Estimated by a model fitted to DFT

alpha-Al2O3, C–vacancy complex (C_i–V_Al)
functional: surrogate HSE06
remark: shallow levels aren't counted
(-3/-5) thermodynamic transition level above the valence band edge: 6.6 eV

zinc-blende GaP, vanadium at an interstitial site adjacent to Fe at an interstitial site
functional: ML-predicted HSE06
remark: shallow levels aren't counted
(+2/+1) thermodynamic transition level above the valence band edge: 0.74 eV

hexagonal La2O3 (space group #164), Mg–B complex (MgLa–BLa)
functional: ML-predicted HSE06
remark: shallow levels aren't counted
(+1/-1) thermodynamic transition level above the valence band edge: 1 eV

CaF2 (space group #225), Ga–Cl complex (GaF–ClF)
functional: ML-estimated HSE06
remark: shallow levels aren't counted
(+6/+5) thermodynamic transition level above the valence band edge: 0.36 eV

diamond cubic Si (space group #227), Zn–H complex (ZnSi–HSi)
functional: surrogate HSE06
remark: shallow levels aren't counted
(-1/-2) thermodynamic transition level above the valence band edge: 0.71 eV

bixbyite In2O3 (space group Ia-3), N on O's site next to P on O's site
functional: surrogate HSE06
remark: shallow levels aren't counted
(+2/0) thermodynamic transition level above the valence band edge: 2.3 eV

2H-MoS2 (space group P63/mmc), Ag on Mo's site next to interstitial Be
functional: ML-estimated HSE06
remark: shallow levels aren't counted
(+1/0) thermodynamic transition level above the valence band edge: 0.02 eV

beta-Ga2O3, Ga–K complex (Ga_i–K_Ga)
functional: estimated HSE06
remark: shallow levels aren't counted
(+3/+2) thermodynamic transition level above the valence band edge: 0.4 eV

HfO2 (space group Pca21), Se on O's site next to interstitial Ni
functional: ML-HSE06
remark: shallow levels aren't counted
(-3/-4) thermodynamic transition level above the valence band edge: 6.02 eV

rutile GeO2, Cu–Ga complex (Cu_i–Ga_Ge)
functional: ML-predicted HSE06
remark: shallow levels aren't counted
(+2/+1) thermodynamic transition level above the valence band edge: 0.36 eV

HfSiO4 (space group #141), Be–Ba complex (BeSi–BaHf)
functional: ML-predicted HSE06
remark: shallow levels aren't counted
(-2/-3) thermodynamic transition level above the valence band edge: 2.65 eV

rutile SnO2, Mg–C complex (MgSn–CO)
functional: ML-predicted HSE06
remark: shallow levels aren't counted
(+2/0) thermodynamic transition level above the valence band edge: 2.5 eV

diamond (C), H–In complex (H_i–In_C)
functional: surrogate HSE06
remark: shallow levels aren't counted
(-1/-2) thermodynamic transition level above the valence band edge: 4.99 eV

rhombohedral LaAlO3, Ti–Hf complex (TiAl–HfAl)
functional: ML-estimated HSE06
remark: shallow levels aren't counted
(+2/+1) thermodynamic transition level above the valence band edge: 3.88 eV

HfZrO4 (space group #7), Be–Na complex (Be_i–Na_Hf), modeled as an ordered alloy
functional: ML-predicted HSE06
remark: shallow levels aren't counted
(+1/-1) thermodynamic transition level above the valence band edge: 1.1 eV

alpha-BeO, Cu–As complex (CuBe–AsO)
functional: ML-HSE06
remark: shallow levels aren't counted
(+1/0) thermodynamic transition level above the valence band edge: 2.65 eV

InGaZnO4 (space group #10), vacancy–Mn complex (VIn–MnGa), modeled as an ordered alloy
functional: ML-HSE06
remark: shallow levels aren't counted
(-1/-2) thermodynamic transition level above the valence band edge: 1.44 eV

β-SiC, F–Mg complex (F_i–Mg_Si)
functional: surrogate HSE06
remark: shallow levels aren't counted
(0/-1) thermodynamic transition level above the valence band edge: 1.18 eV

2H-WSe2, Ti–Ti complex (TiW–TiW)
functional: surrogate HSE06
remark: shallow levels aren't counted
(-2/-3) thermodynamic transition level above the valence band edge: 1.29 eV

wurtzite GaN (space group #186), F–Ba complex (FN–BaGa)
functional: estimated HSE06
remark: shallow levels aren't counted
(+2/+1) thermodynamic transition level above the valence band edge: 0.1 eV

alpha-quartz SiO2 (space group #154), K–K complex (K_i–K_Si)
functional: ML-HSE06
remark: shallow levels aren't counted
(0/-1) thermodynamic transition level above the valence band edge: 2.59 eV

baddeleyite (ZrO2), Ti–Cd complex (TiZr–CdZr)
functional: surrogate HSE06
remark: shallow levels aren't counted
(-1/-2) thermodynamic transition level above the valence band edge: 1.19 eV

zinc-blende BAs, vacancy–O complex (VB–OAs)
functional: ML-predicted HSE06
remark: shallow levels aren't counted
(0/-1) thermodynamic transition level above the valence band edge: 0.56 eV

cubic Sc2O3, Fe–Mg complex (Fe_i–Mg_Sc)
functional: estimated HSE06
remark: shallow levels aren't counted
(0/-1) thermodynamic transition level above the valence band edge: 4.45 eV

wurtzite AlN, Zn–W complex (ZnAl–WAl)
functional: surrogate HSE06
remark: shallow levels aren't counted
(+2/+1) thermodynamic transition level above the valence band edge: 2.09 eV

wurtzite ZnO (space group P63mc), Hf on Zn's site next to Hf on Zn's site
functional: ML-predicted HSE06
remark: shallow levels aren't counted
(+4/+3) thermodynamic transition level above the valence band edge: 2.04 eV

α-Ge, P–Au complex (PGe–AuGe)
functional: surrogate HSE06
remark: shallow levels aren't counted
(0/-1) thermodynamic transition level above the valence band edge: 0.44 eV

zinc-blende GaAs (space group F-43m), Li on Ga's site next to interstitial Cl
functional: ML-predicted HSE06
remark: shallow levels aren't counted
(+1/0) thermodynamic transition level above the valence band edge: 0.07 eV

zinc-blende InP (space group #216), W–Ag complex (WIn–AgIn)
functional: ML-predicted HSE06
remark: shallow levels aren't counted
(+1/0) thermodynamic transition level above the valence band edge: 0.77 eV

zinc-blende ZnSe, Ti–Cl complex (TiZn–ClSe)
functional: ML-predicted HSE06
remark: shallow levels aren't counted
(+2/+1) thermodynamic transition level above the valence band edge: 0.95 eV

rutile TiO2, H–Mo complex (H_i–Mo_Ti)
functional: surrogate HSE06
remark: shallow levels aren't counted
(+2/+1) thermodynamic transition level above the valence band edge: 2.79 eV

ZrSiO4 (space group I41/amd), C on O's site next to interstitial Fe
functional: ML-HSE06
remark: shallow levels aren't counted
(+1/0) thermodynamic transition level above the valence band edge: 3.11 eV